SrHf0.75Ti0.25O3/Sr0.5Pb0.5Zr0.75Ti0.25O3 on PbSnO3(001) / an ML model of a dielectric-dependent hybrid with spin–orbit coupling (remark: this method failed a lab check) / hole barrier from SrHf0.75Ti0.25O3 into Sr0.5Pb0.5Zr0.75Ti0.25O3 -1.10 eV